Estimates, from a fitted model

# ML-estimated energy gap [electronvolts]; ML-estimated volume per atom [Å³]
Zn$_{2.82}$Cd$_{0.18}$P$_2$S$_8$ 3.06, 21.4
Rb$_2$PbBr$_6$ 2.16, 34.8
Zn$_{0.9}$Ga$_{0.1}$P$_{0.06}$S$_{0.94}$ 3.11, 19.89
Sr4Te7 1.22, 35.0
RbNbS$_2$O$_7$ 3.77, 15.68
KSmO0.8S1.2 (space group R-3m) 3.83, 22.7
SrLa$_2$O$_4$ (space group P4/ncc) 4.96, 16.66
In$_{0.56}$Ga$_{1.44}$CuS$_{3.5}$ 1.94, 20.2